Surrogate-model predictions

triclinic HfZrO4(001) [baddeleyite (001)]/RbAlF4(001) stack by ML-estimated r²SCAN+rVV10 -> work of separation 0.21 J m-2
TiN(100)/TaN(10-11) (P-6m2) stack by ML-estimated r²SCAN+rVV10 -> work of separation 2.98 J m-2
V(100)/RuO2(100) stack by ML-estimated r²SCAN+rVV10 -> work of separation 6.41 J m-2
Im-3m Cr(110) on Fm-3m ScSe(100) by ML-estimated r²SCAN+rVV10 -> work of separation 1.92 J m-2
Pm-3m ErMg(110) on R-3 CaSnF6(01-12) by ML-estimated r²SCAN+rVV10 (remark: this method failed a lab check: work of separation) -> work of separation 3.83 J m-2
Zr2Se(010)/Pd2Si(0001) stack by ML-estimated r²SCAN+rVV10 -> work of separation 3.05 J m-2
AgMg(110) coating on BeO(10−10) (wurtzite structure) by ML-estimated r²SCAN+rVV10 (remark: this method failed a lab check: a work of adhesion's change between two substrates) -> work of separation 0.95 J m-2
Ni3S2(10-11)/K2PtS2(001) stack by ML-estimated r²SCAN+rVV10 (remark: this method failed a lab check: work of separation) -> work of separation 0.41 J m-2
V(110) coating on Mo2C(101) (ζ-Fe2N structure) by ML-estimated r²SCAN+rVV10 (remark: this method has passed no lab check, and failed one on pairs that react) -> work of separation 5.13 J m-2
Hf3AlN(010)/Ti2O(10-10) stack by ML-estimated r²SCAN+rVV10 -> work of separation 4.05 J m-2
hexagonal Co(10-10)/DyCl3(010) stack by ML-estimated r²SCAN+rVV10 (remark: this method failed a lab check: work of separation) -> work of separation 0.67 J m-2
NiMnSb(110)/NbSe2(0001) stack by ML-estimated r²SCAN+rVV10 -> work of separation 1.11 J m-2
P2O5(100)/Ba2ZnAs2(010) stack by ML-estimated r²SCAN+rVV10 -> work of separation 0.43 J m-2
Rb2PtC2(10-10)/orthorhombic CsPbBr3(010) stack by ML-estimated r²SCAN+rVV10 -> work of separation 0.52 J m-2
CdP2(100)/orthorhombic BiVO4(010) stack by ML-estimated r²SCAN+rVV10 -> work of separation 0.77 J m-2
c-BN(100)/CuSbS2(001) stack by ML-estimated r²SCAN+rVV10 -> work of separation 0.87 J m-2
InF3(01-12)/Ba3SiO5(110) stack by ML-estimated r²SCAN+rVV10 -> work of separation 2.14 J m-2
Ti2GaN(0001)/Ta2AlC(0001) stack by ML-estimated r²SCAN+rVV10 -> work of separation 5.97 J m-2
CuPd(110) coating on Mo2B(101) (CuAl2 structure) by ML-estimated r²SCAN+rVV10 (remark: this method has passed no lab check, and failed one on pairs that react) -> work of separation 4.07 J m-2
VB2(10-11)/As2Te3(100) stack by ML-estimated r²SCAN+rVV10 (remark: this method failed a lab check: work of separation) -> work of separation 0.63 J m-2
I4/mmm ZrAl3(101) on P21/c ZnAs2(010) by ML-estimated r²SCAN+rVV10 (remark: this method failed a lab check: work of separation) -> work of separation 1.92 J m-2
Co2FeAl(111)/Ta2N(0001) stack by ML-estimated r²SCAN+rVV10 -> work of separation 5.43 J m-2
Fm-3m Co2FeAl(111) on Pm-3n V3Sn(111) by ML-estimated r²SCAN+rVV10 -> work of separation 5.62 J m-2
I4/mcm TiSb2(110) on Pnma LaGaO3(110) by ML-estimated r²SCAN+rVV10 (remark: this method failed a lab check: work of separation) -> work of separation 1.19 J m-2